Calculated results with some random noise added

approximate hybrid DFT (HSE06) predicts that Al on Hf's site next to Zr on Hf's site in monoclinic HfO2 (P21/c) has a transition level below conduction band (0/-1) of 5.04 eV.
approximate hybrid DFT (HSE06) predicts that substitutional Al on the Zn site paired with a Zn vacancy defect in zinc-blende ZnTe has a transition level below conduction band (0/-1) of 1.88 eV.
approximate hybrid DFT (HSE06) gives substitutional Sn on the Ge site paired with a Si vacancy defect in zinc-blende Si$_{0.5}$Ge$_{0.5}$ (ordered alloy) a transition level below conduction band (0/-1) of 0.99 eV.
approximate hybrid DFT (HSE06) predicts that a N vacancy defect in sinoite (disilicon dinitride oxide) (remark: v_N can rearrange into a lower defect) has a transition level below conduction band (-1/-2) of 0 eV.
approximate hybrid DFT (HSE06) predicts that substitutional Nb on the Zr site paired with substitutional Sr on the Zr site in monoclinic zirconium dioxide (remark: the host may rearrange around Nb_Zr–Sr_Zr(+1)) has a transition level below conduction band (+1/-1) of 4.49 eV.
approximate hybrid DFT (HSE06) gives a Si vacancy defect in hafnon (hafnium silicate) (remark: v_Si(-4) may not be converged; v_Si can rearrange into a lower defect) a transition level below conduction band (-1/-4) of 4.76 eV.
approximate hybrid DFT (HSE06) gives substitutional Ti on the Al site in alpha-aluminum oxide (#167) a transition level below conduction band (0/-1) of 2.13 eV.
approximate hybrid DFT (HSE06) predicts that substitutional Y on the Al site paired with a N vacancy defect in wurtzite aluminum nitride (#186) has a transition level below conduction band (+1/0) of 2.18 eV.
approximate hybrid DFT (HSE06) gives substitutional Cl on the S site paired with substitutional Cl on the S site in molybdenite (molybdenum disulphide) (#194) (remark: at or just beyond a band edge in HSE06) a transition level below conduction band (0/-1) of -0.11 eV.
approximate hybrid DFT (HSE06) gives a substitutional As impurity paired with a substitutional S impurity in cubic diamond (carbon) (remark: As_C–S_C(0) has rearranged away from the named sites; the host may rearrange around As_C–S_C(0); As_C–S_C(-1) has rearranged away from the named sites; the host may rearrange around As_C–S_C(-1)) a transition level below conduction band (0/-1) of 2.26 eV.
approximate hybrid DFT (HSE06) predicts that N on O's site next to Ta on Hf's site in HfZrO4 (Pc) (an ordered alloy) has a transition level below conduction band (0/-1) of 0.79 eV.
approximate hybrid DFT (HSE06) gives an As antisite on the Ga site paired with substitutional Cu on the Ga site in cubic gallium arsenide (remark: at or just beyond a band edge in HSE06) a transition level below conduction band (-1/-2) of 0.24 eV.